Surrogate-model predictions

[ML-predicted HSE06] alpha-Al2O3 [R-3c], O_Al-V_O complex (remark: shallow levels aren't counted): thermodynamic -1/-2 level above the valence band = 5.18 eV
[surrogate HSE06] InGaZnO4 [P2/m], Ti on the Zn site next to a Be_i interstitial, an ordered alloy (remark: shallow levels aren't counted): +4/+2 thermodynamic level (from VBM) = 2.75 eV
[ML-predicted HSE06] monoclinic HfO2 [P21/c], complex of Ta replacing a Hf atom and an extra, interstitial Mn atom (remark: shallow levels aren't counted): transition level above valence band (+4/+3) = 1.82 eV
[ML-predicted HSE06] wurtzite AlN [P63mc], Zr in place of one Al atom paired with a Be atom at an interstitial site (remark: shallow levels aren't counted): position of the +1/0 level above the VBM = 4.37 eV
[ML-estimated HSE06] BN [F-43m], Mo on the B sublattice as a nearest neighbour of Cu on the B sublattice (remark: shallow levels aren't counted): thermodynamic charge transition level (+2/+1) from the valence band = 1.12 eV
[surrogate HSE06] bixbyite Y2O3, C in place of one O atom next to S at an O site (remark: shallow levels aren't counted): location of ε(+8/+6) above the valence band edge = 0.21 eV
[ML-HSE06] wurtzite BeO, La_Be-Ni_i pair (remark: shallow levels aren't counted): +1/-1 ionization level above the VBM = 7.29 eV
[surrogate HSE06] B1 MgO, N_O-P_Mg complex (remark: shallow levels aren't counted): ε(+2/0) − E_V = 3.59 eV
[ML-predicted HSE06] diamond cubic Si, Se on Si's site next to interstitial Cu (remark: shallow levels aren't counted): +2/+1 ionization level above the VBM = 0.11 eV
[ML-predicted HSE06] 4H-SiC [P63mc], Pd on the C site next to a vacant C site (remark: shallow levels aren't counted): thermodynamic -1/-2 level above the valence band = 2.68 eV
[ML-predicted HSE06] germanium, As_Ge-Te_Ge pair (remark: shallow levels aren't counted): +3/+2 ionization level above the VBM = 0.14 eV
[ML-estimated HSE06] diamond, complex of Cu at an interstitial site and the Bi_C substitutional defect at nearest-neighbour separation (remark: shallow levels aren't counted): thermodynamic charge transition level (0/-1) from the valence band = 4.6 eV
[ML-HSE06] quartz (SiO2) [P3221], 1NN complex of an interstitial H atom with the Cu interstitial (remark: shallow levels aren't counted): position of the 0/-2 level above the VBM = 7.19 eV
[estimated HSE06] zinc-blende ZnSe [F-43m], substitutional Zr on the Zn sublattice paired with a missing Zn atom (remark: shallow levels aren't counted): +2/+1 level relative to the VBM = 0.03 eV
[ML-predicted HSE06] ZB GaAs, 1NN complex of a single Ga vacancy with As substituting for Ga (remark: shallow levels aren't counted): (+1/0) level measured from the valence band maximum = 0.09 eV
[ML-predicted HSE06] zircon-type HfSiO4, first-neighbour pair formed by F at an interstitial site and W on the Hf sublattice (remark: shallow levels aren't counted): thermodynamic charge transition level (-1/-2) from the valence band = 5.92 eV
[ML-HSE06] hexagonal La2O3, P on La's site next to P on La's site (remark: shallow levels aren't counted): thermodynamic -4/-6 level above the valence band = 5.26 eV
[ML-HSE06] HfZrO4 [Pc], Al_Hf substitution paired with a vacancy on the O site, an ordered alloy (remark: shallow levels aren't counted): thermodynamic 0/-1 level above the valence band = 4.37 eV
[estimated HSE06] SiGe, ordered as zinc blende (the real alloy is random), complex of a single Fe interstitial and F at an interstitial site at nearest-neighbour separation (remark: shallow levels aren't counted): +1/0 thermodynamic level (from VBM) = 0.05 eV
[ML-HSE06] wurtzite ZnO [P63mc], Cl at an interstitial site adjacent to P occupying one Zn site (remark: shallow levels aren't counted): +4/+2 level relative to the VBM = 1.06 eV
[ML-predicted HSE06] zinc-blende AlAs, Si on the Al site beside Re on the Al site (remark: shallow levels aren't counted): ε(+2/+1) above the valence band maximum = 0.66 eV
[ML-estimated HSE06] zinc-blende GaP, nearest-neighbour configuration of the C_i defect and Sb substituting for Ga (remark: shallow levels aren't counted): +2/+1 thermodynamic level (from VBM) = 0.65 eV
[ML-estimated HSE06] In0.5Ga0.5As, with In and Ga in alternate (001) planes (the real alloy is mostly random), C on Ga's site next to F on As's site (remark: shallow levels aren't counted): thermodynamic 0/-1 level above the valence band = 0.6 eV
[ML-HSE06] β-Si3N4, Be on Si's site next to interstitial O (remark: shallow levels aren't counted): -2/-4 thermodynamic level (from VBM) = 3.63 eV